Compound, Space group, Method, Electron effective mass m* [m₀]
trigonal Bi4 Ca1 Te7, "P-3m1, no. 164", ML-r²SCAN, 0.256
CaYO2I, Cmcm, ML-r²SCAN, 0.79
orthorhombic Al3 Sb1 Se1 Te2, "Pca21, no. 29", ML-r²SCAN, 0.38
RaCO3, Pmmn, ML-r²SCAN, 0.93
rhombohedral Ag1 Ca1 Cl3, "R3c, no. 161", ML-r2SCAN+rVV10, 0.44
Sr3CaNi4O8, Pmmm, ML-r²SCAN, 0.86
LiTlCl4, C2/c, ML-r2SCAN+rVV10, 0.77
trigonal Ca1 F9 Rb3 Zn2, "P-3m1, no. 164", ML-r²SCAN, 0.51